Estimated by a model fitted to DFT

| Formula | Functional | Remark | Work of separation [J/m²] |
|---|---|---|---|
| ZrB2(10-11) (P6/mmm) covered by SiTe2(01-11) (P-3m1) | ML-predicted r2SCAN+rVV10 | - | 1.9 |
| Hf3Te2(001) (I4/mmm) covered by Na(100) (Im-3m) | ML-predicted r2SCAN+rVV10 | - | 0.5 |
| Nb(110) bonded to Ta-terminated TaB2(0001) | ML-predicted r2SCAN+rVV10 | this method has passed no lab check, and failed one on pairs that react | 5.4 |
| Ca(001) on Al-ended Ti3AlC2(0001) (312 MAX structure) | ML-predicted r2SCAN+rVV10 | this method has passed no lab check, and failed one on pairs that react | 1.68 |
| P-3m1 NiTe2(0001) on Fm-3m Ag(110) | ML-predicted r2SCAN+rVV10 | - | 1.2 |
| Nb5Si3(110) (I4/mcm) covered by VNi3(001) (I4/mmm) | ML-predicted r2SCAN+rVV10 | - | 4.82 |
| BaTiO3(110) (P4mm) covered by Bi2GeO5(110) (Cmc2_1) | ML-predicted r2SCAN+rVV10 | - | 1.29 |
| Ir3Si4(100) (Pnma) covered by Zr5Te4(110) (I4/m) | ML-predicted r2SCAN+rVV10 | - | 1.56 |
| ThIr5(10-10) (P6/mmm) covered by NbAs(001) (I4_1md) | ML-predicted r2SCAN+rVV10 | - | 5.42 |
| CaBr2(110) (Pnnm) covered by Pr2O2Se(01-11) (P-3m1) | ML-predicted r2SCAN+rVV10 | - | 0.42 |
| Al(111) on Mo2C(101) (ζ-Fe2N structure) | ML-predicted r2SCAN+rVV10 | this method has passed no lab check, and failed one on pairs that react | 3.43 |
| Y2BiO2(101) (I4/mmm) covered by LuIr2(100) (Fd-3m) | ML-predicted r2SCAN+rVV10 | - | 2.21 |
| Pm-3m Ti3AlC(111) on Cmcm TiSi2(010) | ML-predicted r2SCAN+rVV10 | - | 4.3 |
| MgGeP2(110) (I-42d) covered by ZrSi(111) (Cmcm) | ML-predicted r2SCAN+rVV10 | this method failed a lab check: work of separation | 1.73 |
| R-3m Bi3Se4(0001) on P6222 TaGe2(10-11) | ML-predicted r2SCAN+rVV10 | - | 1.07 |
| Pm-3m Pd3Sn(100) on Cmcm TiSi2(010) | ML-predicted r2SCAN+rVV10 | - | 4.17 |